| compound | symmetry | system | theory | remark | result |
|---|---|---|---|---|---|
| tetragonal ScZr2Au | P4mm | - | ML-DFT-r2SCAN | - | free-carrier plasma frequency 3.46 eV |
| CdSnP2 (110) (I-42d)/Ga2O3 (0001) (R-3c) junction | - | - | ML-r2SCAN+rVV10 with HSE06 band edges | - | valence band offset of CdSnP2 with respect to Ga2O3 2.37 eV |
| monoclinic Na2ZnF5 | C2/c | - | ML-DFT-r2SCAN | - | average electron effective mass 12.0 m0 |
| In0.625Ga0.375As0.6875P0.3125/AlAs on GaAs(001) | - | - | ML-HSE06+SOC | this method failed a lab check | valence band offset of In0.625Ga0.375As0.6875P0.3125 with respect to AlAs 0.61 eV |
| AuIn2 (111) contact to single-layer SnS | - | - | ML-r2SCAN+rVV10 with HSE06 band edges | this method failed a lab check | Schottky barrier to the conduction band 0.83 eV |
| amorphous Pt91Al9 oxide | - | - | ML-DFT-r2SCAN | a learned potential made the glass | estimated energy gap including band tails 2.41 eV |
| triclinic Li2Sn2O3 | P-1 | - | ML-r2SCAN+rVV10 | - | estimated band gap Eg 1.30 eV |
| orthorhombic Cd2ZnS2Se | Cmc21 | Cl replacing Se, in the growth environment that most promotes this defect | ML-r2SCAN+rVV10 with HSE06 band edges | further charges may be stable | defect formation enthalpy with the Fermi energy at midgap -0.12 eV |
| CaRh3Ge2 | Imma | (211) surface | ML-DFT-r2SCAN | - | electron work function 4.32 eV |
| melt-quenched amorphous Se-Si-Ge (13 at.% Si and 12 at.% Ge, balance Se) | - | - | ML-r2SCAN+rVV10 | a learned potential made the glass | density (d) 3.79 g/cm3 |
| melt-quenched amorphous SiBON (31.7 at.% Si, 12.3 at.% B, 3.9 at.% O and 52 at.% N) | - | - | ML-r2SCAN+rVV10 | a learned potential made the glass | density (d) 2.87 g/cm3 |
| Si (110)/OsO2 interface | - | - | ML-DFT-r2SCAN | - | interfacial energy σ -5.15 J/m² |
| CaFeSiB3 | I4/mmm | - | ML-DFT-r2SCAN | - | estimated band gap Eg 0.00 eV |
| In0.125Al0.75Ga0.125N/Mg0.1875Zn0.8125O on GaN(0001) | - | - | ML-HSE06+SOC | this method failed a lab check | valence band offset of In0.125Al0.75Ga0.125N with respect to Mg0.1875Zn0.8125O -0.31 eV |
| AlGaAs2 (110)/VPt3 interface | - | - | ML-DFT-r2SCAN | - | interfacial energy σ 0.32 J/m² |
| WSe2 | P63/mmc | N on Se's site, in the growth that favours it most | ML-r2SCAN+rVV10 with HSE06 band edges | further charges may be stable | defect formation enthalpy with the Fermi energy at midgap 0.95 eV |